formula, space group, functional, plasma frequency [eV]
Mn2RhO6, #136, ML-r²SCAN+U, 1.10
Sc6Zn5Ga, Cmmm, ML-r2SCAN, 3.56
ScLa2Au4, #71, ML-r2SCAN, 3.56
SrBi2, #63, ML-r²SCAN+rVV10, 4.39